Learned estimates of DFT results for possibly hypothetical materials (not first-principles results):

With an ML model of a dielectric-dependent hybrid+SOC, we obtain for the β-Al0.75Ga1.25O3/β-Al0.5In0.25Ga1.25O3 interface on a (010) β-In0.25Ga1.75O3 substrate (remark: this method failed a lab check) a hole barrier from the first layer into the second of -0.1 eV.
Calculations on the β-Al0.75In0.25GaO3/β-AlGaO3 interface on a (010) β-Al1.25Ga0.75O3 substrate with an ML model of a dielectric-dependent hybrid+SOC (remark: this method failed a lab check) yield a hole barrier from the first layer into the second of 0.1 eV.